Estimates, from a fitted model

For each compound: ML-estimated formation energy [eV/atom]; ML-estimated average atomic volume [Å³]
Cs$_{2}$F$_{5}$: -1.7, 22
ScBr3: -2.0, 30
LiHg2: -0.33, 19.8
Hg$_{3}$PbS$_{4}$: -0.28, 25
KV(HO2)2: -1.9, 12.7
NaAg$_{2}$N: 0.17, 16.8
TiCoCl3: -1.5, 21
MnInGaSe$_{4}$: -0.74, 26